ML estimates for known or invented materials (not simulated directly)

[ML-r2SCAN meta-GGA] Pd₂NiCo (#225): heat of formation = 0.06 eV per atom
[ML-r2SCAN meta-GGA] ZrAlF₇ (#67): effective mass of electrons = 5.1 m_e
[ML-r2SCAN meta-GGA] Ga₄Ir₄Sr₃ (#217): incompressibility = 107 GPa
[ML-r2SCAN meta-GGA] CrFePd2Al2 (P2/c), (010) surface: work function φ = 4.67 eV
[ML-r2SCAN meta-GGA] Ag₁₂Ga₃InZn₁₆Ba₈ (#115): electron-phonon resistivity at 300 K = 60 μΩ cm
[ML-r2SCAN+rVV10 with HSE06 band edges] rhodium (110)/1L zirconium disulfide junction (remark: this method failed a lab check): n-type SBH = 0.65 eV
[ML-r2SCAN+rVV10 with HSE06 band edges] P-3m1 TiTe2(0001) on Pnma Sb2Se3(100) (remark: this method failed a lab check): n-type SBH = 0.75 eV
[ML-r2SCAN+rVV10 with HSE06 band edges] orthorhombic tantalum monoboride (001)/tetragonal Ba₃In₂O₆ (001) stack (remark: this method failed a lab check): n-type SBH = -0.45 eV
[ML-r2SCAN meta-GGA] Ga₃Ru₄V (#139): heat of formation = -0.44 eV per atom
[ML-r2SCAN+rVV10 with HSE06 band edges] cubic aluminum phosphide (100) with a cubic nickel oxide (100) overlayer: VBO (NiO relative to AlP) = -1.16 eV
[ML-r2SCAN+rVV10] gallium (010)/1L germanium selenide junction: work of adhesion W_adh for rigid separation = 1.20 J/m^2
[ML-r2SCAN meta-GGA] InRh₂Ba (#194), Va_In (q = 0) defect, In-rich growth conditions: E_f = 2.61 eV